# Predictions of a model fitted to DFT (not calculations)

Task: estimate the ML-DFT-r2SCAN result for Ba5Ag4Zn (space group P4/mmm).
Answer: lowest plasma frequency 3.7 eV

Task: estimate the ML-DFT-r2SCAN result for SbInO3 (space group Pnma) (at 300 K).
Answer: frequency below which heat is carried (50%) 54 cm-1

Q: What does ML-r2SCAN+rVV10 give for V2Ni8B (space group No. 71)?
A: The magnetisation is 0.01 T.

Q: What does ML-DFT-r2SCAN give for ZnRhGe2 (space group No. 63)?
A: The interband ε2 (1.25 eV) is 26.